Estimates only: a machine-learned model predicted what each named method would give, and no value below is a calculation or measurement. Some random noise has been added.

Applied to the defect in silicon made by adding the O_i defect to a complex of one vacancy and three Sb on adjoining lattice sites, estimated HSE06 gives the interstitial trapping energy (energy before capture minus energy after, neutral charge states throughout) as 1.35 eV.
The entry for gallium oxide (010) (β-gallia type) coated with copper(111), with 3/4 ML of O at the boundary (remark: not checked against measurements) records the estimated r2SCAN relaxed separation work as 0.67 J/m².
Here the relaxed adhesion energy (work per area to split the interface, minimized over which surface keeps the impurity) for copper(001) deposited over B at 3.9 atoms per nm² on W5Si3-structured pentatungsten trisilicide (101) (remark: not checked against measurements) is given by estimated r2SCAN as 3.17 J/m².
In this work, the binding energy (positive if they attract) (between neutral defects) for Co on Ge's site next to Sb on Si's site in zinc-blende SiGe (F-43m, an ordered alloy) at the estimated HSE06 level is about 1.7 eV.
Property: pairing energy (neutral pair from neutral constituents, positive means attraction); system: the vacancy–H complex (Vac_Te–H_Te) in zinc telluride (ZnTe); estimated HSE06 value: 1.57 eV.
Estimated r2SCAN predicts the bulk-to-interface transfer energy (dopant energy at the best interface site minus that in the semiconductor) for a single Nb interstitial at the buried interface of Zn0.7Zr0.3O1.3-covered silicon(100) (remark: an idealized interface; a learned potential made the glass) to be about -0.51 eV.
System: the Hf–Zn complex (HfSi–ZnGe) in zinc-blende SiGe (F$\bar{4}$3m, alloy with ordered site occupancy); functional: estimated HSE06; pair binding energy for neutral pair from neutral constituents (positive = bound): 0.76 eV.
Result for Mg on Ge's site next to interstitial Co in diamond-cubic Ge (Fd-3m), estimated HSE06 level, binding energy (positive if they attract) (between neutral defects): about 2.1 eV.
For Li at an interstitial site placed at the Al0.9Mg0.1O1.45-on-SiGe(100) interface (remark: an idealized interface; a learned potential made the glass), we find the estimated r2SCAN best-site segregation energy (interface minus semiconductor interior) to be about -2.1 eV.
What does estimated r2SCAN+rVV10 give for the relaxed separation energy per unit area of a film of palladium(001) on rutile-structured ruthenium dioxide (101) with 7.5 C atoms per square nanometre at the interface (remark: this method has passed no lab check, and failed one on pairs that react)? 1.71 J/m².
The short answer is that the estimated r2SCAN minimum segregation energy (interface minus semiconductor interior, at the most favourable site) for substitutional Sn in the interfacial region of diplatinum silicide/silicon(111) (remark: an idealized interface) is about -0.1 eV.
Next is titanium aluminide (101) bonded to hafnium oxide (-111) (baddeleyite type) with S impurities at 1.4e15 cm⁻² in between (remark: this method failed a lab check: a work of adhesion's change between two substrates), where estimated r2SCAN+rVV10 puts the relaxed separation work at 0.5 J/m².
Modelling one Mg atom in place of a host Si atom at the junction of CaGe and silicon(100) (remark: an idealized interface) with estimated r2SCAN, one finds that the energy of segregation (dopant at the optimal interface site minus dopant in the semiconductor) is about -1.7 eV.
Estimated HSE06 puts the binding energy (positive if they attract) (between neutral defects) for an O_N-B_i pair in c-boron nitride at about 0.8 eV.
Evaluating the interstitial binding energy (relative to the existing neutral cluster and a distant neutral interstitial, positive if bound) for a complex of one vacancy and three Ga on adjoining lattice sites in diamond-cubic Ge (Fd-3m) with Nb at an interstitial site attached with estimated HSE06 gives 2.3 eV.
Result for strontium(001) on Ti-terminated aluminium diboride-structured titanium diboride (0001) with 1/2 ML of O between them (remark: not checked against measurements), estimated r2SCAN level, relaxed work of separation (impurity left on the energetically preferred surface): about 1.6 J/m².
